Neural-network predictions for known or invented materials:

PdPt2Se6 in P-31m, Pt_Pd + Pd_Pt antisite pair, charge: 0 by ML-r2SCAN+rVV10 -> site-exchange energy for two neighboring atoms 0.35 eV
cerium monosilicide in Pnma, (0 0 1) surface by ML-r2SCAN+rVV10 -> work function φ 2.81 eV
RbZn(GaH4)3 in P21/c by ML-r²SCAN -> effective mass (holes) 3.23 m_0
ZrSiS–1L WSe2 interface by ML-r2SCAN+rVV10 with HSE06 band edges (remark: this method failed a lab check) -> Schottky barrier height for electrons 1.35 eV
PdAu3 in I4/mmm, (1 1 2) surface by ML-r²SCAN -> work function φ 5.19 eV
low-barium disilicate, calculated at 300 K by ML-r²SCAN -> lattice thermal conductivity κ_pure of isotopically pure material 2.47 W/m-K
Sr9Ca6B5P15 in P21 by ML-r2SCAN+rVV10 (remark: without LO-TO splitting) -> highest-frequency Γ mode without LO–TO splitting 1083 cm⁻¹
Zr2Sc16Ge5N24 in I4/mmm by ML-r²SCAN -> predicted VBM–CBM gap 0.00 eV
HgCdS2 in Pmn21 by ML-HSE06 -> predicted VBM–CBM gap 1.19 eV
amorphous GePSeS (atomic ratio Ge:P:Se:S = 24:20:17:39) by ML-r2SCAN+rVV10 (remark: a learned potential made the glass) -> energy of formation -0.17 eV atom⁻¹
La2Pt3Ga4Sn in P-4m2 by ML-r²SCAN -> ΔHf -0.96 eV atom⁻¹
bilayer CoNiTe4 by ML-r2SCAN+rVV10 (remark: this method failed a lab check) -> ideal work of separation 0.713 J m-2
Ga18Sn3Ge3Pd4 in P2/c by ML-r²SCAN -> unscreened plasma frequency 4.00 eV
amorphous SiO2/HfO2 with a mixed-oxide dipole layer (75% Na, 25% Sn) by ML-r²SCAN (remark: a learned potential made the glass; this method failed a lab check; the HfO2 is largely crystalline) -> Vth change -1.262 V
SiI2Cl in C2/m by ML-r²SCAN (remark: without LO-TO splitting) -> highest-frequency Γ mode without LO–TO splitting 538 cm⁻¹
bilayer Na3TeO3(OH) by ML-r2SCAN+rVV10 (remark: this method failed a lab check) -> ideal work of separation 0.332 J m-2